# Predictions of a model fitted to DFT (not first-principles results)

ML-r2SCAN+rVV10 with HSE06 band edges run on TaO₂ (110)/Sb₂S₃ (100) (remark: this method failed a lab check) finished: Φ_Bn = 0.28 eV
ML-r2SCAN+rVV10 with HSE06 band edges run on RuAl (111)/InGa₃N₄ (010) [wurtzite (11-20)] (remark: this method failed a lab check) finished: Φ_Bn = 0.49 eV
ML-r2SCAN+rVV10 with HSE06 band edges run on WB₂ (0001)/CaPtO₃ (011) (remark: this method failed a lab check) finished: Φ_Bn = 1.86 eV
ML-r2SCAN+rVV10 with HSE06 band edges run on P63/mmc Mo2GaC(0001) on Pnma PbBi2S4(001) (remark: this method failed a lab check) finished: Φ_Bn = -0.23 eV